Surrogate-model predictions for real and hypothetical materials:

SrPt(SO4)2 (P21/c)
functional: ML-r2SCAN, quasi-harmonic to first order
mean linear thermal expansion at 300 K by r2SCAN: 13.8 10⁻⁶/K